Machine-learning estimates

ML-r²SCAN with HSE06 band edges run on Pt₃Pb contact to H-terminated diamond(111) (remark: this method failed a lab check) finished: E_F − E_v at the interface = 0.6 eV
ML-r²SCAN with HSE06 band edges run on TiGa₃ contact to SiGe(100) (remark: this method failed a lab check) finished: E_F − E_v at the interface = 0.5 eV
ML-r²SCAN with HSE06 band edges run on ZrCu₅ contact to Si(110) (remark: this method failed a lab check) finished: E_F − E_v at the interface = 0.7 eV
ML-r²SCAN with HSE06 band edges run on V₄As₃ contact to AlN(0001̄) (remark: this method failed a lab check) finished: E_F − E_v at the interface = 2.7 eV
ML-r²SCAN with HSE06 band edges run on ReO₃ contact to Si(111) (remark: this method failed a lab check) finished: E_F − E_v at the interface = 0.6 eV
ML-r²SCAN with HSE06 band edges run on MgIn contact to Ga₂AsSb(001) (remark: this method failed a lab check) finished: E_F − E_v at the interface = 0.4 eV
ML-r²SCAN with HSE06 band edges run on PtTe2 on O-terminated diamond(001) (remark: this method failed a lab check) finished: E_F − E_v at the interface = 2.3 eV
ML-r²SCAN with HSE06 band edges run on RhO2 on H-terminated diamond(111) (remark: this method failed a lab check) finished: E_F − E_v at the interface = 0.4 eV
ML-r²SCAN with HSE06 band edges run on Y₃Ge₅ contact to ZnO(101̄0) (remark: this method failed a lab check) finished: E_F − E_v at the interface = 2.8 eV
ML-r²SCAN with HSE06 band edges run on Nb₃Se₄ contact to Si(110) (remark: this method failed a lab check) finished: E_F − E_v at the interface = 0.8 eV
ML-r²SCAN with HSE06 band edges run on WIr3 on 6H-SiC(0001) (remark: this method failed a lab check) finished: E_F − E_v at the interface = 1.3 eV
ML-r²SCAN with HSE06 band edges run on SnP₃ contact to Si(100) (remark: this method failed a lab check) finished: E_F − E_v at the interface = 0.9 eV
ML-r²SCAN with HSE06 band edges run on WB contact to AlGaN₂(0001̄) (remark: this method failed a lab check) finished: E_F − E_v at the interface = 2.7 eV
ML-r²SCAN with HSE06 band edges run on Pt₃Zn contact to AlGaAs₂(001) (remark: this method failed a lab check) finished: E_F − E_v at the interface = 0.7 eV
ML-r²SCAN with HSE06 band edges run on V₃B₂ contact to AlGaSb₂(001) (remark: this method failed a lab check) finished: E_F − E_v at the interface = 0.3 eV
ML-r²SCAN with HSE06 band edges run on TiAl₃ contact to InGaP₂(001) (remark: this method failed a lab check) finished: E_F − E_v at the interface = 1.1 eV
ML-r²SCAN with HSE06 band edges run on ScPd₂Ga contact to BP(110) (remark: this method failed a lab check) finished: E_F − E_v at the interface = 0.7 eV
ML-r²SCAN with HSE06 band edges run on LaRh₃ contact to ZnTe(110) (remark: this method failed a lab check) finished: E_F − E_v at the interface = 1.1 eV
ML-r²SCAN with HSE06 band edges run on W₂B contact to ZnO(101̄0) (remark: this method failed a lab check) finished: E_F − E_v at the interface = 2.6 eV
ML-r²SCAN with HSE06 band edges run on BeCu contact to CdSe(0001̄) (remark: this method failed a lab check) finished: E_F − E_v at the interface = 1.3 eV
ML-r²SCAN with HSE06 band edges run on V₃Si contact to BAs(001) (remark: this method failed a lab check) finished: E_F − E_v at the interface = 0.6 eV
ML-r²SCAN with HSE06 band edges run on HfC contact to AlGaN₂(101̄0) (remark: this method failed a lab check) finished: E_F − E_v at the interface = 2.5 eV
ML-r²SCAN with HSE06 band edges run on PdPb₂ contact to SiGe(100) (remark: this method failed a lab check) finished: E_F − E_v at the interface = 0.2 eV
ML-r²SCAN with HSE06 band edges run on NiSb₂ contact to GaP(100) (remark: this method failed a lab check) finished: E_F − E_v at the interface = 0.9 eV
ML-r²SCAN with HSE06 band edges run on TiAl₂ contact to AlGaSb₂(110) (remark: this method failed a lab check) finished: E_F − E_v at the interface = 0.5 eV
ML-r²SCAN with HSE06 band edges run on OsB₂ contact to GaAs(100) (remark: this method failed a lab check) finished: E_F − E_v at the interface = 0.7 eV
ML-r²SCAN with HSE06 band edges run on Nb3Sb on Si(001), with segregated Te (remark: this method failed a lab check) finished: E_F − E_v at the interface = 0.8 eV
ML-r²SCAN with HSE06 band edges run on NbH2 on SiGe(001) (remark: this method failed a lab check) finished: E_F − E_v at the interface = 0.4 eV
ML-r²SCAN with HSE06 band edges run on Ti2Ga on 4H-SiC(0001) (remark: this method failed a lab check) finished: E_F − E_v at the interface = 2.2 eV
ML-r²SCAN with HSE06 band edges run on V3Sn on diamond(110) (remark: this method failed a lab check) finished: E_F − E_v at the interface = 1.1 eV
ML-r²SCAN with HSE06 band edges run on TaPt₃ contact to ZnS(110) (remark: this method failed a lab check) finished: E_F − E_v at the interface = 1.9 eV
ML-r²SCAN with HSE06 band edges run on AgZn contact to ZnO(101̄0) (remark: this method failed a lab check) finished: E_F − E_v at the interface = 2.4 eV